Surrogate-model predictions

ML-r2SCAN+rVV10 run on Mg(0001) on Al-ended Ta2AlC(0001) (211 MAX structure) (remark: this method has passed no lab check, and failed one on pairs that react) finished: work of separation = 1.81 J/m²
ML-r2SCAN+rVV10 run on Ta₃N₅(001) (Cmcm) on top of CsS(011) (Immm) finished: work of separation = 0.81 J/m²
ML-r2SCAN+rVV10 run on IrO₂(110) (P4₂/mnm) on top of PtSn(10-10) (P6₃/mmc) finished: work of separation = 1.69 J/m²
ML-r2SCAN+rVV10 run on Pa-3 PdSb2(100) on P42/mnm RuO2(110) finished: work of separation = 1.59 J/m²
ML-r2SCAN+rVV10 run on C2/m TaTe2(20-1) on C2/c Nb2O5(100) (remark: this method failed a lab check: work of separation) finished: work of separation = 0.31 J/m²
ML-r2SCAN+rVV10 run on Ti₅Si₄(101) (P4₁2₁2) on top of ZrRu(110) (Pm-3m) finished: work of separation = 3.7 J/m²
ML-r2SCAN+rVV10 run on HfIr₃(110) (Pm-3m) on top of Sr₂Ta₂O₇(010) (Cmcm) (remark: this method failed a lab check: work of separation) finished: work of separation = 1.74 J/m²
ML-r2SCAN+rVV10 run on Fd-3m Fe3O4(100) on F-43m ZnTe(110) (remark: this method failed a lab check: work of separation) finished: work of separation = 0.57 J/m²
ML-r2SCAN+rVV10 run on PbTi₃O₇(001) (P2₁/m) on top of Xe(111) (Fm-3m) finished: work of separation = 0.23 J/m²
ML-r2SCAN+rVV10 run on Nb(110) (Im-3m) on top of RhF₃(01-12) (R-3c) (remark: this method failed a lab check: work of separation) finished: work of separation = 3.41 J/m²
ML-r2SCAN+rVV10 run on HoRh(111) (Pm-3m) on top of BaTiO₃(100) (P4mm) (remark: this method failed a lab check: work of separation) finished: work of separation = 2.58 J/m²
ML-r2SCAN+rVV10 run on LaZn₅(11-21) (P6/mmm) on top of CaTi₂O₄(010) (Cmcm) finished: work of separation = 1.71 J/m²
ML-r2SCAN+rVV10 run on Pt(001) in contact with OsO₂(101) (remark: this method has passed no lab check, and failed one on pairs that react) finished: work of separation = 2.42 J/m²
ML-r2SCAN+rVV10 run on TaB(010) (Cmcm) on top of Ag₂ZnSiS₄(010) (Pc) (remark: this method failed a lab check: work of separation) finished: work of separation = 2.49 J/m²
ML-r2SCAN+rVV10 run on Ga(010) in contact with Ti-terminated Ti₂AlN(0001) (remark: this method has passed no lab check, and failed one on pairs that react) finished: work of separation = 3.87 J/m²
ML-r2SCAN+rVV10 run on Zr₅Al₃C(10-10) (P6₃/mcm) on top of AlInAs₂(112) (P-4m2) [zincblende (110)] (remark: this method failed a lab check: work of separation) finished: work of separation = 2.08 J/m²
ML-r2SCAN+rVV10 run on Ag(110) (Fm-3m) on top of Mg₂GeO₄(111) (Fd-3m) (remark: this method failed a lab check: work of separation) finished: work of separation = 1.3 J/m²
ML-r2SCAN+rVV10 run on YPt₂(100) (Fd-3m) on top of Mo₂B(001) (I4/mcm) finished: work of separation = 3.94 J/m²
ML-r2SCAN+rVV10 run on Al(111) on N-ended TaN(10−12) (tungsten carbide structure) (remark: this method has passed no lab check, and failed one on pairs that react) finished: work of separation = 2.53 J/m²
ML-r2SCAN+rVV10 run on WSi₂(110) (I4/mmm) on top of Co₂MnSi(111) (Fm-3m) finished: work of separation = 4.25 J/m²
ML-r2SCAN+rVV10 run on P-3m1 Ta2C(0001) on P63/mcm Zr5Si3(0001) finished: work of separation = 4.53 J/m²
ML-r2SCAN+rVV10 run on Ti(0001) on TaN-ended Ta2N(10−11) (ε-Fe2N structure) (remark: this method has passed no lab check, and failed one on pairs that react) finished: work of separation = 4.56 J/m²
ML-r2SCAN+rVV10 run on ZrTe₂(0001) (P-3m1) on top of CoGe₂(111) (Cmce) finished: work of separation = 0.52 J/m²
ML-r2SCAN+rVV10 run on R-3c Al2O3(01-12) on Cmc21 Ge2ON2(010) finished: work of separation = 2.17 J/m²
ML-r2SCAN+rVV10 run on GaP(110) (F-43m) on top of MnF₂(110) (P4₂/mnm) finished: work of separation = 0.67 J/m²
ML-r2SCAN+rVV10 run on MgCu₂(111) (Fd-3m) on top of TbN(100) (Fm-3m) (remark: this method failed a lab check: work of separation) finished: work of separation = 1.75 J/m²
ML-r2SCAN+rVV10 run on Sb(0001) (R-3m) on top of CuGaS₂(110) (I-42d) (remark: this method failed a lab check: work of separation) finished: work of separation = 0.37 J/m²
ML-r2SCAN+rVV10 run on NdGa₂(0001) (P6/mmm) on top of BaF₂(111) (Fm-3m) (remark: this method failed a lab check: work of separation) finished: work of separation = 1.04 J/m²
ML-r2SCAN+rVV10 run on SrO(100) (Fm-3m) on top of PrAlO₃(11-20) (R-3c) finished: work of separation = 0.93 J/m²
ML-r2SCAN+rVV10 run on P63mc Ru7B3(10-10) on Fm-3m HoN(100) (remark: this method failed a lab check: work of separation) finished: work of separation = 3 J/m²
ML-r2SCAN+rVV10 run on MgAl₂O₄(110) (Fd-3m) on top of SrZrO₃(001) (Pnma) finished: work of separation = 2.7 J/m²
ML-r2SCAN+rVV10 run on KCl(100) (Fm-3m) on top of GaSe(0001) (P-6m2) finished: work of separation = 0.2 J/m²